Machine-learning estimates, not calculations

Q: What does surrogate r2SCAN+rVV10 give for Ag(111) on TaSi2(10−11) (C40 structure) (remark: this method has passed no lab check, and failed one on pairs that react)?
A: The work of separation W_sep is 2.29 J/m².

Q: What does surrogate r2SCAN+rVV10 give for rhombohedral RbSmO₂(0001) deposited on hexagonal CdBr₂(0001)?
A: The work of separation W_sep is 0.26 J/m².

Task: estimate the surrogate r2SCAN+rVV10 result for Co(0001) on SrF2(110) (fluorite structure) (remark: this method failed a lab check: a work of adhesion's change between two substrates).
Answer: work of separation W_sep 0.45 J/m²

Q: What does surrogate r2SCAN+rVV10 give for Pm-3m YAg(111) on Pm-3m TiTc(100)?
A: The work of separation W_sep is 3.38 J/m².

Q: What does surrogate r2SCAN+rVV10 give for hexagonal Ni₃N(0001) deposited on cubic Li₂S(110) (remark: this method failed a lab check: work of separation)?
A: The work of separation W_sep is 1.41 J/m².

Task: estimate the surrogate r2SCAN+rVV10 result for orthorhombic LaRh(010) deposited on hexagonal MgB₂(101̄1).
Answer: work of separation W_sep 1.91 J/m²

Q: What does surrogate r2SCAN+rVV10 give for R3m Ga3PO7(11-20) on F-43m GaP(110)?
A: The work of separation W_sep is 1.74 J/m².

Q: What does surrogate r2SCAN+rVV10 give for Ir(111) bonded to CdF₂(111) (remark: this method failed a lab check: a work of adhesion's change between two substrates)?
A: The work of separation W_sep is 0.8 J/m².

Task: estimate the surrogate r2SCAN+rVV10 result for Ag(111) bonded to β-silicon nitride-type Si₃N₄(0001) (remark: this method failed its lab check).
Answer: work of separation W_sep 1.01 J/m²

Q: What does surrogate r2SCAN+rVV10 give for Pnma SrSnO3(010) on Fd-3m ZnGa2O4(100)?
A: The work of separation W_sep is 2.23 J/m².

Q: What does surrogate r2SCAN+rVV10 give for cubic Rh(111) deposited on cubic PrPt₂(100)?
A: The work of separation W_sep is 3.87 J/m².

Q: What does surrogate r2SCAN+rVV10 give for InSe(0001) [P6₃/mmc] deposited on hexagonal BaTiSi₃O₉(0001)?
A: The work of separation W_sep is 0.28 J/m².

Task: estimate the surrogate r2SCAN+rVV10 result for cubic Co₂MnSi(111) deposited on rhombohedral Ti₈C₅(0001).
Answer: work of separation W_sep 4.57 J/m²

Q: What does surrogate r2SCAN+rVV10 give for cubic AlSb(111)B deposited on cubic InP(111)B?
A: The work of separation W_sep is 1.46 J/m².

Q: What does surrogate r2SCAN+rVV10 give for hexagonal VB₂(101̄2) deposited on cubic LaMg(110)?
A: The work of separation W_sep is 3.22 J/m².

Task: estimate the surrogate r2SCAN+rVV10 result for rhombohedral Bi(0001) deposited on cubic LaRu₂(111).
Answer: work of separation W_sep 1.86 J/m²

Task: estimate the surrogate r2SCAN+rVV10 result for hexagonal CuI(0001)B deposited on cubic GaSb(111)A.
Answer: work of separation W_sep 0.89 J/m²

Task: estimate the surrogate r2SCAN+rVV10 result for cubic Au(100) deposited on TiSi₂(111) [Fddd].
Answer: work of separation W_sep 2.39 J/m²

Q: What does surrogate r2SCAN+rVV10 give for tetragonal Ta₃B₂(100) deposited on hexagonal Re(101̄1)?
A: The work of separation W_sep is 5.77 J/m².

Q: What does surrogate r2SCAN+rVV10 give for cubic CaO(100) deposited on hexagonal GaN(112̄0)?
A: The work of separation W_sep is 0.83 J/m².

Q: What does surrogate r2SCAN+rVV10 give for cubic LaNi₂(100) deposited on hexagonal Os(101̄1)?
A: The work of separation W_sep is 4.3 J/m².

Q: What does surrogate r2SCAN+rVV10 give for tetragonal Ti₅Si₄(001) deposited on cubic Pd₃Sn(111)?
A: The work of separation W_sep is 3.16 J/m².

Q: What does surrogate r2SCAN+rVV10 give for cubic Pt(111) deposited on cubic MgSc₂S₄(100) (remark: this method failed a lab check: work of separation)?
A: The work of separation W_sep is 1.84 J/m².

Q: What does surrogate r2SCAN+rVV10 give for cubic Au(110) deposited on orthorhombic ScGe(001)?
A: The work of separation W_sep is 2.47 J/m².